Formula; Symmetry; System; Method; E_mig [eV]
MgNb₄VO₁₂; Pmmm; v_{O} migration, ion charge: -2, path: the easiest; ML-HSE06 on a learned potential's paths; 0.99
Ni₂SnO₄; Fd3̄m; V_{Ni} migration, ion charge: 2, path: the easiest; ML-HSE06 on a learned potential's paths; 1.14
Ti₂SnO₆; P2/c; Sn diffusing interstitially, ion charge: 2, path: the easiest; ML-r2SCAN on a learned potential's paths; 1.76
CdGaSbSe; R3m; Cd diffusing interstitially, ion charge: 2, path: the easiest; ML-r2SCAN+rVV10 on a learned potential's paths; 0.35
Tb2Zn; Pnma; Tb migration by the vacancy mechanism, path: the easiest; ML-r2SCAN on a learned potential's paths; 0.57
Cu3Mn3O8; P4332; Mn migration by the vacancy mechanism, charge: 2, path: the easiest; ML-r2SCAN on a learned potential's paths; 1.46
Ti₃Ag₁₂Zn; P4/mmm; V_{Ag} migration, path: the easiest; ML-r2SCAN on a learned potential's paths; 0.45
Ca₆PdO₈; Fm3̄m; V_{O} migration, ion charge: -2, path: the easiest; ML-r2SCAN on a learned potential's paths; 1.93
double perovskite Ba₂MgTeO₆; -; Ba diffusing interstitially, ion charge: 1, path: the easiest; ML-r2SCAN on a learned potential's paths; 0.70
Y4CSe; P2/m; C migration by the vacancy mechanism, path: the easiest; ML-r2SCAN on a learned potential's paths; 2.31
Na₆ZrO₅; I4mm; O diffusing interstitially, path: the easiest; ML-HSE06 on a learned potential's paths; 1.02
Ti₄C₃N; Pm3̄m; N diffusing interstitially, path: the easiest; ML-r2SCAN on a learned potential's paths; 1.01
ordered In₀.₇₅Al₀.₂₅N; Cm; V_{N} migration, ion charge: -3, path: the easiest; ML-HSE06 on a learned potential's paths; 1.80
SrGeOSe₂; P2₁2₁2₁; V_{Sr} migration, ion charge: 2, path: the easiest; ML-HSE06 on a learned potential's paths; 0.82
Li₄TaV₃O₁₂; R3; v_{Li} migration, ion charge: 1, path: the easiest; ML-HSE06 on a learned potential's paths; 0.97
Tl3NbS4; I-43m; Tl migration by the vacancy mechanism, charge: 1, path: the easiest; ML-HSE06 on a learned potential's paths; 0.19
Cs3AsTe3; P21/c; Te migration by the vacancy mechanism, charge: 3, path: the easiest; ML-r2SCAN+rVV10 on a learned potential's paths; 0.67
Fe₃Pt₄Ge; P4/mmm; Fe diffusing interstitially, path: the easiest; ML-r2SCAN on a learned potential's paths; 0.76
iron disilicide; I4/mmm; V_{Si} migration, path: the easiest; ML-r2SCAN on a learned potential's paths; 0.66
In₂Ge₃N₄; R3̄m; V_{N} migration, path: the easiest; ML-r2SCAN on a learned potential's paths; 1.27
Hf2In; I4/mmm; In migration by the vacancy mechanism, path: the easiest; ML-r2SCAN on a learned potential's paths; 0.81
BeAlSiO3N; P21/m; Si migration by the interstitial mechanism, charge: 2, path: the easiest; ML-r2SCAN on a learned potential's paths; 1.36
HgMg7Te8; F-43m; Mg migration by the interstitial mechanism, charge: 2, path: the easiest; ML-r2SCAN+rVV10 on a learned potential's paths; 0.81
magnesium orthotitanate; P4₁22; O diffusing interstitially, path: the easiest; ML-HSE06 on a learned potential's paths; 0.37